Estimated by a model fitted to DFT

At the ML-estimated r²SCAN+rVV10 level, β-FeSi2(010)/perovskite YCrO3(110) shows a work of separation of 1.83 J/m².

At the ML-estimated r²SCAN+rVV10 level, Pnma NiSi(001) on Fm-3m BaS(100) (remark: this method failed a lab check: work of separation) shows a work of separation of 0.95 J/m².

At the ML-estimated r²SCAN+rVV10 level, Pm-3m TmAu(100) on Pm-3m NiAl(110) shows a work of separation of 2.94 J/m².

According to ML-estimated r²SCAN+rVV10, β-K2SO4(100)/rhombohedral CrCl3(0001) has a work of separation of 0.2 J/m².

According to ML-estimated r²SCAN+rVV10, TiSi2(111) (Fddd)/rock-salt InTe(110) has a work of separation of 0.92 J/m².

At the ML-estimated r²SCAN+rVV10 level, tetragonal NbPd3(001)/rhombohedral PdCoO2(01-15) shows a work of separation of 3.99 J/m².

According to ML-estimated r²SCAN+rVV10, cubic CdSe(110)/zircon-type HfSiO4(100) has a work of separation of 0.74 J/m².

At the ML-estimated r²SCAN+rVV10 level, the α-cristobalite-structured SiO2(111)–RuAl(110) interface (remark: this method failed a lab check: a work of adhesion's change between two substrates) shows a work of separation of 0.98 J/m².

At the ML-estimated r²SCAN+rVV10 level, the YB-terminated YB2(11−21)–CuZn(110) interface (remark: this method has passed no lab check, and failed one on pairs that react) shows a work of separation of 2.63 J/m².

At the ML-estimated r²SCAN+rVV10 level, tetragonal Fe2B(001)/fcc Pd(111) shows a work of separation of 4.53 J/m².

According to ML-estimated r²SCAN+rVV10, orthorhombic NbB(010)/L10 MnPt(001) has a work of separation of 4.1 J/m².

According to ML-estimated r²SCAN+rVV10, Pnma HfSi(110) on I4/mcm Mo2B(001) has a work of separation of 3.86 J/m².

According to ML-estimated r²SCAN+rVV10, rock-salt ThSe(100)/hexagonal Hf(10-11) has a work of separation of 2.14 J/m².

At the ML-estimated r²SCAN+rVV10 level, cubic CsAu(110)/cubic ScNiBi(110) shows a work of separation of 1.22 J/m².

According to ML-estimated r²SCAN+rVV10, the diamond-structured C(111)–Cd(0001) interface (remark: this method failed its lab check) has a work of separation of 0.58 J/m².

According to ML-estimated r²SCAN+rVV10, orthorhombic Ti3B4(001)/α-Ti3AlC2(0001) has a work of separation of 3.14 J/m².

According to ML-estimated r²SCAN+rVV10, hcp Os(10-10)/hexagonal Ta4AlC3(0001) has a work of separation of 6.27 J/m².

According to ML-estimated r²SCAN+rVV10, pyrite-type PdAs2(111)/B2 YAg(111) has a work of separation of 3.56 J/m².

At the ML-estimated r²SCAN+rVV10 level, the Zr-terminated CaZrO3(010)–Pb(001) interface (remark: this method failed a lab check: a work of adhesion's change between two substrates) shows a work of separation of 0.54 J/m².

According to ML-estimated r²SCAN+rVV10, cubic YbHg(110)/cubic Ir(110) has a work of separation of 3.47 J/m².

At the ML-estimated r²SCAN+rVV10 level, hexagonal Ru(0001)/hexagonal Pd2Ge(10-10) shows a work of separation of 3.62 J/m².

According to ML-estimated r²SCAN+rVV10, R-3m NaInS2(10-11) on P-3m1 SrMg2As2(0001) has a work of separation of 0.67 J/m².

According to ML-estimated r²SCAN+rVV10, Fd-3m YIr2(100) on Pm-3m YbHg(100) has a work of separation of 3.07 J/m².

According to ML-estimated r²SCAN+rVV10, the Li2SiO3(100)–Cd(0001) interface (remark: this method failed a lab check: a work of adhesion's change between two substrates) has a work of separation of 0.3 J/m².

According to ML-estimated r²SCAN+rVV10, Cmcm ZrGe2(010) on Fm-3m Au(110) has a work of separation of 2.41 J/m².

According to ML-estimated r²SCAN+rVV10, cubic CuI(110)/cubic PbS(111) has a work of separation of 0.22 J/m².

At the ML-estimated r²SCAN+rVV10 level, cubic ScPtSb(110)/orthorhombic Sr2Nb2O7(010) shows a work of separation of 0.83 J/m².

According to ML-estimated r²SCAN+rVV10, trigonal IrGe4(0001)/monoclinic MoO2(010) has a work of separation of 1.19 J/m².

According to ML-estimated r²SCAN+rVV10, cubic YH2(111)/tetragonal WSi2(001) has a work of separation of 2.57 J/m².

At the ML-estimated r²SCAN+rVV10 level, hexagonal Nb2AlC(0001)/L21 Co2FeAl(100) shows a work of separation of 5.04 J/m².

According to ML-estimated r²SCAN+rVV10, α-Ti3AlC2(0001)/tetragonal NbAs(103) has a work of separation of 3.67 J/m².

At the ML-estimated r²SCAN+rVV10 level, tetragonal Mo5Si3(110)/monoclinic ZnV2O6(10-1) (remark: this method failed a lab check: work of separation) shows a work of separation of 2.04 J/m².